ML-r²SCAN predicts that ScV2Ni in Cmcm has a reflectance (λ = 450 nm) of 54 %.
ML-r2SCAN+rVV10 gives Sr4Pt3Si8 in No. 115 a reflectance (λ = 450 nm) of 43 %.